Estimated by a model fitted to DFT

compound  functional  work of separation [J/m²]
Co2FeSi(100) (Fm-3m) on a ScGe2(010) (Cmcm) substrate  surrogate r2SCAN+rVV10  3.7